# Neural-network predictions (not calculations)

| formula | space group | case | functional | remark | result |
|---|---|---|---|---|---|
| melt-quenched amorphous Ga<sub>22</sub>Ge<sub>26</sub>Si<sub>52</sub> | - | - | ML-r2SCAN+rVV10 | a learned potential made the glass | energy of formation from the elements 0.14 eV per atom |
| Hf<sub>6</sub>Mg<sub>3</sub>Ta<sub>13</sub>B<sub>2</sub>C<sub>12</sub> | R-3m | - | ML-r²SCAN | - | compression modulus 200 GPa |
| Mn2ScBi | P-6m2 | - | ML-r2SCAN, quasi-harmonic to first order | - | mean linear thermal expansion coefficient at room temperature from r2SCAN 17.1 ppm/°C |
| LaRh<sub>4</sub>S<sub>8</sub> | I4/m | - | ML-r²SCAN | - | ω<sub>p</sub> 1.35 eV |
| Y2RhZn6 | Cmmm | (112) surface | ML-r²SCAN | - | WF 3.79 eV |
| Ca<sub>5</sub>Ir<sub>4</sub>Si<sub>10</sub> | P4/mbm | - | ML-r2SCAN, from the Fermi surface | - | direction-averaged plasma frequency 2.76 eV |
| CaSe(100) [Fm-3m]/La<sub>2</sub>SiO<sub>5</sub>(100) [P2<sub>1</sub>/c] junction | - | - | ML-r2SCAN+rVV10 with HSE06 band edges | - | VBO (CaSe relative to La<sub>2</sub>SiO<sub>5</sub>) 2.34 eV |
| amorphous As18Ga9Te50Se23 | - | - | an ML model of a learned potential | - | mass density ρ<sub>m</sub> 5.18 g/cm³ |